Learned estimates of DFT results for known or invented materials (not first-principles results).

ML-r2SCAN shifted to the HSE06 gap with spin–orbit coupling run on BiZrNbO₆ (space group P3̄1c, trigonal) finished: refractive index at 589 nm (along c) = 2.42
ML-r2SCAN+U shifted to the HSE06 gap run on Li₄Mn₃O₈ (space group C2/m, monoclinic) finished: refractive index at 589 nm (along c) = 2.23